Machine-learning estimates, not calculations

Task: estimate the surrogate r2SCAN+rVV10 result for Im-3m Mo(110) on C2/c Cu6Sn5(110).
Answer: work of interfacial separation 3.32 J/m²

Q: What does surrogate r2SCAN+rVV10 give for Pm-3m NbRh3(110) on Fm-3m HfC(100)?
A: The work of interfacial separation is 3.22 J/m².

Q: What does surrogate r2SCAN+rVV10 give for Fm-3m InTe(111) on Fd-3m Si(111) (remark: this method failed a lab check: work of separation)?
A: The work of interfacial separation is 1.66 J/m².

Q: What does surrogate r2SCAN+rVV10 give for Pt(110) covered by Nb6C5(11-1)?
A: The work of interfacial separation is 4.83 J/m².

Task: estimate the surrogate r2SCAN+rVV10 result for Fm-3m YH2(111) on Pm-3m ZrIr3(111).
Answer: work of interfacial separation 2.79 J/m²

Q: What does surrogate r2SCAN+rVV10 give for RuP2(001) covered by WC(11-20) (remark: this method failed a lab check: work of separation)?
A: The work of interfacial separation is 4.42 J/m².

Q: What does surrogate r2SCAN+rVV10 give for P6/mmm NbAu2(10-10) on Pna21 BeSiN2(100) (remark: this method failed a lab check: work of separation)?
A: The work of interfacial separation is 3.99 J/m².

Task: estimate the surrogate r2SCAN+rVV10 result for AgGaSe2(110) covered by RbTbSe2(10-11).
Answer: work of interfacial separation 0.36 J/m²

Q: What does surrogate r2SCAN+rVV10 give for the Re-terminated ReB2(0001)/Ce(111) interface (remark: this method has passed no lab check, and failed one on pairs that react)?
A: The work of separation (WoS) is 3.95 J/m².

Q: What does surrogate r2SCAN+rVV10 give for Sm2O2Se(01-11) covered by Fe3Si(100) (remark: this method failed a lab check: work of separation)?
A: The work of interfacial separation is 2.01 J/m².

Q: What does surrogate r2SCAN+rVV10 give for Ni3Sn4(100) covered by MoP2(010)?
A: The work of interfacial separation is 2.48 J/m².

Task: estimate the surrogate r2SCAN+rVV10 result for ZrRu(110) covered by PtSn2(110).
Answer: work of interfacial separation 3.31 J/m²